formula; space group; method; electron mass (in the ab plane) [m_e]
Th4TiGe3Mo4O24; P42nm; ML-r²SCAN+U; 12